Task: estimate the ML-r²SCAN result for post-perovskite CaPtO3.
Answer: high-frequency dielectric constant ε∞ (r2SCAN) 6.44

Task: estimate the ML-r2SCAN, quasi-harmonic to first order result for NbPd3Te (Pmmn, #59).
Answer: direction-averaged linear expansion coefficient αL(300 K) computed with the r2SCAN functional 14.2 ×10⁻⁶ K⁻¹

Q: What does ML-r2SCAN+rVV10 with HSE06 band edges give for a film of Na(110) on ZrSiO4(100)?
A: The Schottky barrier height for electrons is 1.06 eV.

Q: What does ML-r2SCAN+rVV10 give for a neutral vacancy on the selenium sublattice in Cd2SnSe3 (Imm2, #44) (Se-rich conditions)?
A: The ΔEf is 2.39 eV.

Task: estimate the ML-r2SCAN with HSE06 band edges result for indium substituting for silicon in dibarium silicate (Ba2SiO4) (Pnma, #62) (in the growth environment that most promotes this defect) (remark: further charges may be stable).
Answer: defect formation enthalpy with the Fermi energy at midgap 0.40 eV

Task: estimate the ML-r²SCAN result for ordered Ge0.5Si0.5Se2 (I-4, #82).
Answer: high-frequency dielectric constant 6.55

Q: What does ML-HSEsol give for Si3H6Fe5As5O20 (P21, #4)?
A: The estimated band gap Eg is 2.97 eV.

Task: estimate the ML-r2SCAN+U result for Sc3Ta3Ni7Se2O25 (P-1, #2) (remark: without LO-TO splitting).
Answer: highest Γ-point phonon frequency 828 1/cm

Q: What does ML-r2SCAN+rVV10 give for a film of Pd(111) on Ta-terminated ε-TaN-structured TaN(0001) (remark: this method failed a lab check)?
A: The work of separation is 5.85 J/m².

Q: What does ML-r²SCAN give for Sr2Hf10CoPtN13 (P4/mmm, #123)?
A: The bulk elastic modulus is 217 GPa.

Q: What does ML-r2SCAN, quasi-harmonic to first order give for KSr2ZnBrO6 (P21/c, #14)?
A: The direction-averaged linear expansion coefficient αL(300 K) computed with the r2SCAN functional is 17.1 ×10⁻⁶ K⁻¹.

Task: estimate the ML model of the study of adsorption in HSE06 (starting from r2SCAN's structures) result for the (211) surface of ReIr (Pmma).
Answer: HSE06 adsorption energy of N -1.22 eV

Q: What does ML-r²SCAN give for Li2CO2 (I4/mmm)?
A: The G-modulus is 16.2 GPa.

Task: estimate the ML-r²SCAN result for Nb7VB16 (P-42m, #111).
Answer: bulk resistivity at room temperature 13.4 μΩ cm

Q: What does ML-HSE give for zinc antimonate (ZnSb2O6) (C2/c, #15)?
A: The high-frequency dielectric constant is 3.76.

Task: estimate the ML-r²SCAN result for amorphous hafnium tellurium oxide (Hf0.86Te0.14O2) (remark: a learned potential made the glass).
Answer: static k value 18.7

Q: What does ML-HSE give for F on O's site in InGaO3 (R-3) (remark: further charges may be stable)?
A: The (+/0) CTL above the VBM is 3.42 eV.

Task: estimate the ML-r²SCAN result for RhAs on AlGaAs2(110).
Answer: interfacial energy γ 0.74 J/m²

Q: What does ML-r²SCAN give for a Mn3Al/ZrO2 gate stack (remark: a learned potential made the glass; this method failed a lab check)?
A: The effective work function of the metal on the dielectric is 3.93 eV.

Q: What does ML-r²SCAN give for the ordered Cs0.5Na0.5CaLu3O6 (110) surface (C2/m, #12)?
A: The surface formation energy is 0.98 J/m².

Task: estimate the ML-r2SCAN with HSE06 band edges result for a film of CoAl on 6H-SiC(000-1) (remark: this method failed a lab check).
Answer: Schottky barrier height for electrons 0.88 eV

Q: What does ML-DD-r2SCANH with spin-orbit coupling give for CsLi2MgP3S10 (P32, #145)?
A: The estimated band gap Eg is 4.55 eV.

Task: estimate the ML-r²SCAN result for the KFr7 (111) surface (Fm-3m, #225).
Answer: surface formation energy 0.09 J/m²

Q: What does ML-r2SCAN+rVV10 give for YMnScS4 (P21, #4)?
A: The formation energy is -1.94 eV/atom.